Surrogate-model predictions

Q: What does ML-predicted HSE06 give for La occupying one Al site directly beside one Na atom in an interstitial position in α-Al2O3 (remark: shallow levels aren't counted)?
A: The thermodynamic +2/+1 level above the valence band is 0.56 eV.

Task: estimate the ML-predicted DFT-HSE06 result for a complex of a zirconium atom occupying a hafnium lattice site and the vanadium interstitial in m-hafnium dioxide (remark: shallow levels aren't counted).
Answer: transition level above valence band (+1/0) 3.97 eV

Task: estimate the surrogate HSE06 result for Fe at a site normally held by B paired with substitutional C on the N site at nearest-neighbour distance in c-BN (remark: shallow levels aren't counted).
Answer: transition level above valence band (+1/0) 1.04 eV

Task: estimate the surrogate HSE06 result for a complex of the Si vacancy and one H atom in place of a host Si atom at nearest-neighbour separation in diamond cubic Si [Fd-3m] (remark: shallow levels aren't counted).
Answer: E(+1/0) − E_VBM 0.21 eV

Q: What does ML-estimated HSE06 give for a complex of Al on the Zr site and P on the O site in monoclinic ZrO2 (remark: shallow levels aren't counted)?
A: The +7/+6 level relative to the VBM is 0.15 eV.

Task: estimate the ML-predicted HSE06 result for Li on Ga's site next to Mg on Ga's site in zinc-blende GaP (remark: shallow levels aren't counted).
Answer: 0/-1 charge-state transition energy above the VBM 0.14 eV

Task: estimate the ML-HSE06 result for the complex formed by interstitial vanadium and titanium replacing silicon in 4H-SiC (remark: shallow levels aren't counted).
Answer: (1+/0) level relative to the valence band maximum 2.07 eV

Q: What does surrogate HSE06 give for the first-neighbour pair formed by one In atom in place of a host Ti atom and a single Ca atom replacing Ti in rutile TiO2 (remark: shallow levels aren't counted)?
A: The thermodynamic charge transition level (-1/-3) from the valence band is 0.7 eV.

Q: What does estimated HSE06 give for a single As atom replacing Ge paired with Ga on the O sublattice at nearest-neighbour distance in rutile GeO2 [P42/mnm] (remark: shallow levels aren't counted)?
A: The ε(+4/+2) above the valence band maximum is 1.46 eV.

Q: What does ML-estimated HSE06 give for a complex of F in place of one As atom and the Ga vacancy in zinc-blende GaAs [F-43m] (remark: shallow levels aren't counted)?
A: The +1/0 thermodynamic level (from VBM) is 0.11 eV.

Task: estimate the estimated HSE06 result for the Cl_i-Cr_i pair in C [Fd-3m] (remark: shallow levels aren't counted).
Answer: thermodynamic 0/-1 level above the valence band 4.74 eV

Q: What does estimated HSE06 give for substitutional Ge on the W sublattice paired with Nb substituting for W in bulk 2H-WSe2 (remark: shallow levels aren't counted)?
A: The transition level above valence band (-2/-3) is 1.21 eV.

Q: What does ML-HSE06 give for a nearest-neighbor pair of Ge at a Si site and a Cu_Si substitution in zircon, ZrSiO4 (remark: shallow levels aren't counted)?
A: The ε(0/-1) referenced to the valence band edge is 1.5 eV.

Q: What does ML-estimated HSE06 give for the first-neighbour pair formed by substitutional Nb on the Ga site and a single F atom replacing N in wurtzite GaN [P63mc] (remark: shallow levels aren't counted)?
A: The thermodynamic +2/+1 level above the valence band is 2.35 eV.

Q: What does surrogate HSE06 give for a single Ga atom replacing Si adjacent to Be on the Si sublattice in alpha-quartz SiO2 [P3221] (remark: shallow levels aren't counted)?
A: The energy of the 0/-1 transition above the valence band top is 1.97 eV.

Q: What does surrogate HSE06 give for an Al_Ge substitution next to beryllium on the germanium site in Ge-I (remark: shallow levels aren't counted)?
A: The -2/-3 ionization level above the VBM is 0.41 eV.

Task: estimate the estimated HSE06 result for Mg replacing a Si atom beside B at a Si site in hafnon (HfSiO4) (remark: shallow levels aren't counted).
Answer: E(+1/0) − E_VBM 0.62 eV

Q: What does surrogate HSE06 give for the 1NN complex of Mg occupying one In site with a vacancy on the In sublattice in CuAu-I ordered InGaAs2 (an ordered alloy) (remark: shallow levels aren't counted)?
A: The 0/-2 charge-state transition energy above the VBM is 0.43 eV.

Task: estimate the estimated HSE06 result for a complex of a V_O vacancy and an extra, interstitial Ni atom in wurtzite ZnO (remark: shallow levels aren't counted).
Answer: thermodynamic +1/0 level above the valence band 2.31 eV

Task: estimate the ML-HSE06 result for the Be_La-C_O pair in rhombohedral LaAlO3 (remark: shallow levels aren't counted).
Answer: transition level above valence band (-1/-2) 3.35 eV

Q: What does surrogate HSE06 give for the 1NN complex of Mg on the Zn sublattice with the O interstitial in crystalline InGaZnO4, with Ga and Zn ordered in rows (remark: shallow levels aren't counted)?
A: The 0/-2 charge-state transition energy above the VBM is 2.69 eV.

Q: What does surrogate HSE06 give for Li replacing a Ga atom next to a Sc atom occupying a Ga site in β-Ga2O3 (remark: shallow levels aren't counted)?
A: The transition level above valence band (0/-1) is 1.37 eV.

Task: estimate the ML-predicted HSE06 result for the nearest-neighbour configuration of an empty N lattice site and the P_N substitutional defect in wurtzite AlN (remark: shallow levels aren't counted).
Answer: +2/+1 level, VBM-referenced 0.99 eV

Task: estimate the ML-predicted HSE06 result for Li at a site normally held by Mg with a single Cl atom replacing O as its nearest neighbour in rock-salt MgO (remark: shallow levels aren't counted).
Answer: thermodynamic charge transition level (+1/0) from the valence band 0.13 eV

Q: What does ML-predicted HSE06 give for a nearest-neighbor pair of manganese in place of one tin atom and indium in place of one tin atom in rutile SnO2 (remark: shallow levels aren't counted)?
A: The (+2/+1) level measured from the valence band maximum is 0.31 eV.

Q: What does surrogate HSE06 give for the 1NN complex of substitutional P on the In site with a single C atom replacing O in bixbyite In2O3 [Ia-3] (remark: shallow levels aren't counted)?
A: The +5/+4 level, VBM-referenced is 1.41 eV.

Q: What does ML-estimated HSE06 give for Lu on Ce's site next to interstitial Cl in ceria (CeO2) (remark: shallow levels aren't counted)?
A: The position of the 0/-1 level above the VBM is 2.64 eV.

Task: estimate the ML-estimated HSE06 result for the nearest-neighbour configuration of Hf substituting for Si and substitutional Zr on the Si site in beta-Si3N4 [P63/m] (remark: shallow levels aren't counted).
Answer: thermodynamic +1/0 level above the valence band 0.04 eV

Q: What does ML-estimated HSE06 give for the Te_P-Ti_In complex in zinc-blende InP (remark: shallow levels aren't counted)?
A: The +2/+1 level relative to the VBM is 0.52 eV.

Q: What does surrogate HSE06 give for the V_N-V_O complex in orthorhombic Si2N2O (remark: shallow levels aren't counted)?
A: The ε(+3/+1) above the valence band maximum is 0.7 eV.

Task: estimate the ML-HSE06 result for a complex of Mn at an interstitial site and the Cl-on-F substitution at nearest-neighbour separation in CaF2 [Fm-3m] (remark: shallow levels aren't counted).
Answer: thermodynamic +4/+3 level above the valence band 1.13 eV

Q: What does ML-predicted HSE06 give for substitutional Ta on the Ga site adjacent to F occupying one Sb site in zinc-blende GaSb (remark: shallow levels aren't counted)?
A: The 0/-2 charge-state transition energy above the VBM is 0.63 eV.